Machine-learning estimates, not calculations

{"formula": "cuprite copper(I) oxide", "sg": "Pn-3m, cubic", "case": "migration of the bromine interstitial, 1+ charge state", "xc": "surrogate r2SCAN", "migration barrier [eV]": 0.46}
{"formula": "anatase titania", "sg": "I41/amd, tetragonal", "case": "migration of the I_O–Va_O pair, 3+ charge state", "xc": "surrogate r2SCAN", "migration barrier [eV]": 2.29}
{"formula": "rhombohedral yttrium oxyfluoride", "sg": "R-3m, rhombohedral", "case": "migration of the barium interstitial, 2+ charge state", "xc": "ML-r2SCAN", "migration barrier [eV]": 1.99}
{"formula": "fluorite-type calcium fluoride", "sg": "Fm-3m, cubic", "case": "migration of the nitrogen interstitial, 3- charge state", "xc": "ML-estimated r2SCAN", "migration barrier [eV]": 1.63}
{"formula": "zinc telluride (ZnTe)", "case": "migration of the gallium interstitial, 1+ charge state", "xc": "ML-predicted r2SCAN", "migration barrier [eV]": 0.97}
{"formula": "wurtzite beryllia", "sg": "P63mc, hexagonal", "case": "migration of the germanium interstitial, neutral charge state", "xc": "ML-r2SCAN", "migration barrier [eV]": 1.07}
{"formula": "rhombohedral LAO", "sg": "R-3c, rhombohedral", "case": "migration of the hydrogen interstitial, 1+ charge state", "xc": "surrogate r2SCAN", "migration barrier [eV]": 0.5}
{"formula": "gallium(III) nitride (GaN)", "case": "migration of the rhenium interstitial, 3+ charge state", "xc": "ML-predicted r2SCAN", "migration barrier [eV]": 1.57}
{"formula": "NiSi2", "sg": "Fm-3m", "case": "Ru migration by the vacancy mechanism, fluorite-type, on Si's site, paired with a vacancy of Si", "xc": "estimated r2SCAN", "migration barrier [eV]": 2.05}
{"formula": "zinc-blende boron arsenide", "sg": "F-43m, cubic", "case": "migration of the manganese interstitial, 2+ charge state", "xc": "ML-predicted r2SCAN", "migration barrier [eV]": 1.97}
{"formula": "WC-type tantalum mononitride", "sg": "P-6m2, hexagonal", "case": "migration of the Zn_N–Va_N pair", "xc": "surrogate r2SCAN", "migration barrier [eV]": 4.66}
{"formula": "bixbyite scandia", "sg": "Ia-3, cubic", "case": "migration of the manganese interstitial, 3+ charge state", "xc": "ML-r2SCAN", "migration barrier [eV]": 1.7}
{"formula": "TiN", "sg": "Fm-3m", "case": "Si migration by the vacancy mechanism, rock-salt, on N's site, paired with a vacancy of N", "xc": "ML-predicted r2SCAN", "migration barrier [eV]": 4.56}
{"formula": "4H-silicon carbide", "sg": "P63mc, hexagonal", "case": "migration of the Y_Si–Va_Si pair, 3+ charge state", "xc": "ML-r2SCAN", "migration barrier [eV]": 4.98}
{"formula": "bixbyite indium(III) oxide", "sg": "Ia-3, cubic", "case": "migration of the zinc interstitial, neutral charge state", "xc": "surrogate r2SCAN", "migration barrier [eV]": 0.63}
{"formula": "gallium(III) phosphide (GaP)", "case": "migration of the lanthanum interstitial, 3+ charge state", "xc": "ML-predicted r2SCAN", "migration barrier [eV]": 1.46}
{"formula": "polar orthorhombic hafnia", "sg": "Pca21, orthorhombic", "case": "migration of the copper interstitial, 1- charge state", "xc": "ML-estimated r2SCAN", "migration barrier [eV]": 1.17}
{"formula": "ZrSiO4", "sg": "I41/amd", "case": "Ge migration by the interstitial mechanism, zircon-type, charge +2", "xc": "ML-predicted r2SCAN", "migration barrier [eV]": 0.81}
{"formula": "rock-salt titanium monocarbide", "sg": "Fm-3m, cubic", "case": "vacancy-mediated vanadium diffusion on the carbon sublattice", "xc": "ML-estimated r2SCAN", "migration barrier [eV]": 4.44}
{"formula": "garnet Y3Al5O12", "sg": "Ia-3d, cubic", "case": "migration of the chlorine interstitial, 3+ charge state", "xc": "ML-HSE06", "migration barrier [eV]": 1.3}
{"formula": "silicon (Si)", "case": "migration of the Mn_Si–Va_Si pair, 1+ charge state", "xc": "ML-estimated r2SCAN", "migration barrier [eV]": 1.36}
{"formula": "aluminum arsenide (AlAs)", "case": "migration of the lanthanum interstitial, 1+ charge state", "xc": "surrogate r2SCAN", "migration barrier [eV]": 1.52}
{"formula": "C", "sg": "Fd-3m", "case": "Mn migration by the interstitial mechanism, diamond-cubic, charge +2", "xc": "ML-predicted r2SCAN", "migration barrier [eV]": 1.98}
{"formula": "corundum aluminum oxide", "sg": "R-3c, rhombohedral", "case": "migration of the Fe_Al–Va_Al pair, 2+ charge state", "xc": "ML-HSE06", "migration barrier [eV]": 3.1}